Machine-learning estimates, not calculations

ML-estimated r²SCAN+rVV10 predicts that Cr(111) on a Cu₂ZnSiS₄(010) substrate (remark: this method failed a lab check: work of separation) has an ideal work of separation of 1.9 J/m².
ML-estimated r²SCAN+rVV10 predicts that Li₂Se(111) on a Sn₂S₃(101) substrate has an ideal work of separation of 0.21 J/m².
ML-estimated r²SCAN+rVV10 predicts that LiH(100) on a Na₃OCl(100) substrate has an ideal work of separation of 0.59 J/m².
ML-estimated r²SCAN+rVV10 gives YRh₂(100) on a HfSi(210) substrate an ideal work of separation of 3.3 J/m².
ML-estimated r²SCAN+rVV10 gives Sc₅Si₃(101̄0) on a HfGe₂(010) substrate an ideal work of separation of 2.98 J/m².
ML-estimated r²SCAN+rVV10 predicts that Be(0001) on PbWO₄(001) (remark: this method failed a lab check: a work of adhesion's change between two substrates) has an ideal work of separation of 0.64 J/m².
ML-estimated r²SCAN+rVV10 gives Be(0001) on Ga-terminated Ti₂GaC(0001) (remark: this method has passed no lab check, and failed one on pairs that react) an ideal work of separation of 2.47 J/m².
ML-estimated r²SCAN+rVV10 gives SrHg(111) on a cubic GaN(111)A substrate (remark: this method failed a lab check: work of separation) an ideal work of separation of 1.95 J/m².
ML-estimated r²SCAN+rVV10 predicts that NdBO₃(011) on a Si(110) substrate has an ideal work of separation of 0.94 J/m².
ML-estimated r²SCAN+rVV10 gives Fm-3m Al(100) on R-3m TlBiS2(10-14) (remark: this method failed a lab check: work of separation) an ideal work of separation of 0.9 J/m².
ML-estimated r²SCAN+rVV10 gives HfRu(110) on an YGe₃(010) substrate an ideal work of separation of 3.78 J/m².
ML-estimated r²SCAN+rVV10 predicts that Fe(110) on a KNdTe₂(101̄4) substrate (remark: this method failed a lab check: work of separation) has an ideal work of separation of 1.31 J/m².